Estimated by a model fitted to DFT

| crystal | method | remark | result |
|---|---|---|---|
| C49 ZrSi2(010) deposited on tetragonal ZnP2(001) | surrogate r2SCAN+rVV10 | this method failed a lab check: work of separation | work per unit area to separate the interface into two free surfaces 1.97 J/m² |
| cubic ZrO2(110) deposited on orthorhombic Sc2S3(001) | surrogate r2SCAN+rVV10 | - | work per unit area to separate the interface into two free surfaces 1.54 J/m² |
| monoclinic Ni3Sn4(001) deposited on cubic PbS(100) | surrogate r2SCAN+rVV10 | this method failed a lab check: work of separation | work per unit area to separate the interface into two free surfaces 0.91 J/m² |
| tetragonal ZnGeP2(101) deposited on orthorhombic KNbO3(010) | surrogate r2SCAN+rVV10 | - | work per unit area to separate the interface into two free surfaces 0.72 J/m² |
| P-3m1 Ti2O(01-11) on P42/mnm FeF2(101) | surrogate r2SCAN+rVV10 | this method failed a lab check: work of separation | work per unit area to separate the interface into two free surfaces 2.24 J/m² |
| antiperovskite Ti3AlN(110) deposited on ferroelectric orthorhombic HfO2(110) | surrogate r2SCAN+rVV10 | this method failed a lab check: work of separation | work per unit area to separate the interface into two free surfaces 2.91 J/m² |
| cubic MgAu(100) deposited on β′-TaRu(110) | surrogate r2SCAN+rVV10 | - | work per unit area to separate the interface into two free surfaces 3.19 J/m² |
| fcc Pt(111) deposited on tetragonal CdSnAs2(110) | surrogate r2SCAN+rVV10 | this method failed a lab check: work of separation | work per unit area to separate the interface into two free surfaces 2.64 J/m² |
| Sc(0001)/HfN(110) | surrogate r2SCAN+rVV10 | this method has passed no lab check, and failed one on pairs that react | reversible work per unit area to separate the interface into two free surfaces 3.88 J/m² |
| cubic CoSi(111) deposited on trigonal SrZn2P2(0001) | surrogate r2SCAN+rVV10 | this method failed a lab check: work of separation | work per unit area to separate the interface into two free surfaces 2.22 J/m² |
| hexagonal MoC(10-11) deposited on orthorhombic HfSi2(010) | surrogate r2SCAN+rVV10 | - | work per unit area to separate the interface into two free surfaces 4.65 J/m² |
| cubic FeRh(100) deposited on cubic KCl(110) | surrogate r2SCAN+rVV10 | this method failed a lab check: work of separation | work per unit area to separate the interface into two free surfaces 0.88 J/m² |
| bcc Cr(110) deposited on bcc Li(110) | surrogate r2SCAN+rVV10 | - | work per unit area to separate the interface into two free surfaces 2.19 J/m² |
| Cmcm SrSn(001) on P63/mmc K3As(0001) | surrogate r2SCAN+rVV10 | this method failed a lab check: work of separation | work per unit area to separate the interface into two free surfaces 0.41 J/m² |
| Fe(110)/B-terminated TaB2(0001) | surrogate r2SCAN+rVV10 | this method has passed no lab check, and failed one on pairs that react | reversible work per unit area to separate the interface into two free surfaces 4.37 J/m² |
| Fd-3m Bi2Ru2O7(110) on Fm-3m CdF2(110) | surrogate r2SCAN+rVV10 | this method failed a lab check: work of separation | work per unit area to separate the interface into two free surfaces 1.59 J/m² |